Surrogate-model predictions

We ran ML-estimated r²SCAN+rVV10 on the Ag(110)/BiOCl(001) interface (remark: this method failed a lab check: work of separation) and found that its ideal work of separation is 0.53 J m-2.
We ran ML-estimated r²SCAN+rVV10 on the YSi(111)/BeAl2O4(100) interface (remark: this method failed a lab check: work of separation) and found that its ideal work of separation is 1.74 J m-2.
We ran ML-estimated r²SCAN+rVV10 on the hexagonal Co(10-11)/Ba2ZrS4(001) interface (remark: this method failed a lab check: work of separation) and found that its ideal work of separation is 1.35 J m-2.
We ran ML-estimated r²SCAN+rVV10 on the Sn(100)/SrSnO3(001) interface (remark: this method failed a lab check: a work of adhesion's change between two substrates) and found that its ideal work of separation is 1.17 J m-2.
We ran ML-estimated r²SCAN+rVV10 on P4/nmm ZrSiS(001) on Pm-3m LaMg(100) and found that its ideal work of separation is 1.67 J m-2.
When P3221 SiO2(10-11) on I-42m Cu2ZnSiTe4(110) is calculated with ML-estimated r²SCAN+rVV10, the ideal work of separation is 1.66 J m-2.
When the Tc(10-10)/ErMg(100) interface is calculated with ML-estimated r²SCAN+rVV10, the ideal work of separation is 3.42 J m-2.
We ran ML-estimated r²SCAN+rVV10 on the ZrAl3(001)/BaNb4O6(001) interface and found that its ideal work of separation is 2.24 J m-2.
We ran ML-estimated r²SCAN+rVV10 on the TiRu(100)/GdInO3(10-10) interface (remark: this method failed a lab check: work of separation) and found that its ideal work of separation is 3.47 J m-2.
When the Ti3Ge(101)/monoclinic MoO2(10-1) interface is calculated with ML-estimated r²SCAN+rVV10, the ideal work of separation is 3.82 J m-2.
We ran ML-estimated r²SCAN+rVV10 on the Co2AlSi2(01-11)/Ba2MgWO6(100) interface (remark: this method failed a lab check: work of separation) and found that its ideal work of separation is 1.63 J m-2.
When the Ru(0001)/RhSi(110) interface is calculated with ML-estimated r²SCAN+rVV10 (remark: this method has passed no lab check, and failed one on pairs that react), the ideal work of separation is 4.09 J m-2.
When the NbO(100)/LaSb(100) interface is calculated with ML-estimated r²SCAN+rVV10, the ideal work of separation is 1.62 J m-2.
We ran ML-estimated r²SCAN+rVV10 on Fm-3m HfC(100) on P63/m Nb3S4(10-10) and found that its ideal work of separation is 1.81 J m-2.
When the Zr5Si3(10-10)/ZrRh3(100) interface is calculated with ML-estimated r²SCAN+rVV10, the ideal work of separation is 5.4 J m-2.
We ran ML-estimated r²SCAN+rVV10 on the Ca3WO6(001)/monoclinic Al2O3(100) interface and found that its ideal work of separation is 1.45 J m-2.